# Learned estimates of DFT results for known or invented materials

| Formula | Method | Remark | Interfacial work of separation [J/m^2] |
|---|---|---|---|
| I41/amd ThCl4(001) on P4/n SrBr2(001) | ML-r2SCAN+rVV10 | this method failed a lab check | 0.44 |
| BiSe2(100) with a CuScO2(10-10) overlayer | ML-r2SCAN+rVV10 | this method failed a lab check | 0.66 |
| InN(10-10) with a Nb2B3(010) overlayer | ML-r2SCAN+rVV10 | this method failed a lab check | 3.29 |
| Si(100) with a BaHBr(101) overlayer | ML-r2SCAN+rVV10 | this method failed a lab check | 0.88 |
| Pm-3m Ti3AlN(100) on Fm-3m SrO(100) | ML-r2SCAN+rVV10 | this method failed a lab check | 1.24 |
| CeO2(111) with a Rh(111) overlayer | ML-r2SCAN+rVV10 | this method failed a lab check | 1.85 |
| Nb3Au(100) with a SrMg2Bi2(0001) overlayer | ML-r2SCAN+rVV10 | this method failed a lab check | 2.12 |
| CaMoO4(001) with a RbF(100) overlayer | ML-r2SCAN+rVV10 | this method failed a lab check | 0.50 |
| TiS2(0001) with a SrCaGe(100) overlayer | ML-r2SCAN+rVV10 | this method failed a lab check | 1.36 |
| Pnma PtSi(101) on F-43m GaAs(110) | ML-r2SCAN+rVV10 | this method failed a lab check | 1.43 |
| Fm-3m Li3Sb(110) on Ia-3 Sc2O3(110) | ML-r2SCAN+rVV10 | this method failed a lab check | 1.02 |
| ferroelectric orthorhombic HfO2(100) with a SrCl2(110) overlayer | ML-r2SCAN+rVV10 | this method failed a lab check | 0.72 |
| InF3(10-14) with a Pa(110) overlayer | ML-r2SCAN+rVV10 | this method failed a lab check | 2.88 |
| R-3m PtCoO2(0001) on Pm-3m PbTiO3(110) | ML-r2SCAN+rVV10 | this method failed a lab check | 3.03 |
| hexagonal MoS2(0001) with a CdCl2(0001) overlayer | ML-r2SCAN+rVV10 | this method failed a lab check | 0.23 |
| Gd3NbO7(010) with a RbDyO2(0001) overlayer | ML-r2SCAN+rVV10 | this method failed a lab check | 0.71 |
| WC(10-10) with a Ba2Nb5O9(001) overlayer | ML-r2SCAN+rVV10 | this method failed a lab check | 2.22 |
| SrSiO3(10-1) with a NiSi(111) overlayer | ML-r2SCAN+rVV10 | this method failed a lab check | 0.95 |
| Bi2Se3(0001) with an YOF(0001) overlayer | ML-r2SCAN+rVV10 | this method failed a lab check | 0.24 |
| Rb2Te(110) with a Li(110) overlayer | ML-r2SCAN+rVV10 | this method failed a lab check | 0.42 |
| MoSi2(001) with a MgCN2(01-12) overlayer | ML-r2SCAN+rVV10 | this method failed a lab check | 0.78 |
| PdSb2(100) with a CdCl2(0001) overlayer, lattice match 2 | ML-r2SCAN+rVV10 | this method failed a lab check | 0.24 |
| F-43m YPtSb(110) on Fm-3m Co2FeAl(110) | ML-r2SCAN+rVV10 | this method failed a lab check | 2.82 |
| BaCu2O2(112) with a Na2Se(111) overlayer | ML-r2SCAN+rVV10 | this method failed a lab check | 0.71 |
| Y2BiO2(001) with a LaOS(201) overlayer, lattice match 3 | ML-r2SCAN+rVV10 | this method failed a lab check | 2.24 |
| Al2TiO5(010) with an InPS4(100) overlayer | ML-r2SCAN+rVV10 | this method failed a lab check | 0.36 |
| Cmcm TiSi2(010) on P63/mmc MoTe2(0001) | ML-r2SCAN+rVV10 | this method failed a lab check | 1.02 |
| Bi2Te2Se(0001) with a PdTe2(0001) overlayer | ML-r2SCAN+rVV10 | this method failed a lab check | 0.35 |
| NaF(100) with an Ag(111) overlayer | ML-r2SCAN+rVV10 | this method failed a lab check | 0.37 |
| HoS(100) with a K2PtCl4(100) overlayer | ML-r2SCAN+rVV10 | this method failed a lab check | 0.73 |
| Ag3AsSe3(11-20) with a CdBr2(0001) [4H polytype] overlayer | ML-r2SCAN+rVV10 | this method failed a lab check | 0.20 |
| KLuS2(10-14) with a cubic NbN(100) overlayer, lattice match 3 | ML-r2SCAN+rVV10 | this method failed a lab check | 0.88 |